- Ti2FeSb2 in P-6m2, neutral Ti monovacancy, Ti-rich: ML-DFT-r2SCAN formation energy E_f 1.02 eV
- Tl3GaO6 in R-3, neutral Tl monovacancy, Tl-rich: ML-DFT-r2SCAN formation energy E_f 5.33 eV
- Ir2O3 in Pbcn, neutral O monovacancy, O-rich: ML-DFT-r2SCAN formation energy E_f 3.01 eV
- Ti2NbC3 in Immm, neutral C monovacancy, C-rich: ML-DFT-r2SCAN formation energy E_f 0.35 eV
- LiBa4B3N6 in Im-3m, neutral N monovacancy, N-rich: ML-DFT-r2SCAN formation energy E_f 3.81 eV
- HfNb3As6 in P2_1/m, neutral As monovacancy, As-rich: ML-DFT-r2SCAN formation energy E_f 1.52 eV
- Cs2AlPu3O12 in R-3m, neutral O monovacancy, O-rich: ML-r²SCAN+rVV10 formation energy E_f 1.55 eV
- Zr4Al2Si2C3 in P6_3/mmc, neutral Si monovacancy, Si-rich: ML-DFT-r2SCAN formation energy E_f 0.96 eV
- Os2CrSi in Fm-3m, neutral Cr vacancy, Cr-rich: ML-DFT-r2SCAN formation energy E_f 2.12 eV
- Ti6TaPd9 in Fmmm, neutral Ti monovacancy, Ti-rich: ML-DFT-r2SCAN formation energy E_f 1.95 eV
- Y6Au2S in P2_1/c, neutral S monovacancy, S-rich: ML-DFT-HSE06 formation energy E_f 4.73 eV
- Pt5GaBi in P4/mmm, neutral Bi monovacancy, Bi-rich: ML-DFT-r2SCAN formation energy E_f 2.07 eV
- NaLiSnTe2 in Pnma, neutral Sn vacancy, Sn-rich: ML-DFT-HSE06 formation energy E_f 1.58 eV
- Y3BiO6 in R-3, neutral O monovacancy, O-rich: ML-r²SCAN+rVV10 formation energy E_f 4.97 eV
- Ge4TeS3 in R3m, neutral S vacancy, S-rich: ML-r²SCAN+rVV10 formation energy E_f 1.88 eV
- Zr2Be4Zn4Ni7Pd in I-4, neutral Be monovacancy, Be-rich: ML-DFT-r2SCAN formation energy E_f 1.57 eV
- Sc6Pt5 in Immm, neutral Sc monovacancy, Sc-rich: ML-DFT-r2SCAN formation energy E_f 1.94 eV
- SrCu24C10N6 in Cm, neutral N monovacancy, N-rich: ML-DFT-r2SCAN formation energy E_f 1.41 eV
- K2MgHfTe4 in P2/m, neutral Hf vacancy, Hf-rich: ML-r²SCAN+rVV10 formation energy E_f 5.24 eV
- In2GaN3 in Cmc2_1, neutral In monovacancy, In-rich: ML-DFT-r2SCAN formation energy E_f 5.75 eV
- Y5Ir2 in C2/c, neutral Ir vacancy, Ir-rich: ML-DFT-r2SCAN formation energy E_f 2.89 eV
- MgInAlSe4 in P4_122, neutral Se monovacancy, Se-rich: ML-DFT-r2SCAN formation energy E_f 2.45 eV
- O3Ga4Si4 in C222, neutral Ga monovacancy, Ga-rich: ML-r²SCAN+rVV10 formation energy E_f 1.63 eV
- Ta5CrMn4 in P4/mmm, neutral Cr vacancy, Cr-rich: ML-DFT-r2SCAN formation energy E_f 2.42 eV
- Cd3InNS3 in Pmn2_1, neutral N monovacancy, N-rich: ML-DFT-r2SCAN formation energy E_f 1.26 eV
- NbV2 in Fd-3m, neutral Nb monovacancy, Nb-rich: ML-DFT-r2SCAN formation energy E_f 4.38 eV
- Zn2InAsTe2 in Imm2, neutral In vacancy, In-rich: ML-r²SCAN+rVV10 formation energy E_f 3.18 eV
- Rb3Y2ScSe2S4 in P-3m1, neutral S monovacancy, S-rich: ML-r²SCAN+rVV10 formation energy E_f 5.12 eV
- C8H5N5 in P-1, neutral C vacancy, C-rich: ML-r²SCAN+rVV10 formation energy E_f 0.26 eV
- BaY2F8 in C2/m, neutral Y monovacancy, Y-rich: ML-DFT-r2SCAN formation energy E_f 16.49 eV
- ordered Al0.75Ga0.25GeSb0.25As0.75 in P6_422, neutral As monovacancy, As-rich: ML-DFT-r2SCAN formation energy E_f 3.41 eV
- MgPtZn2 in I4/mmm, neutral Zn monovacancy, Zn-rich: ML-DFT-r2SCAN formation energy E_f 0.44 eV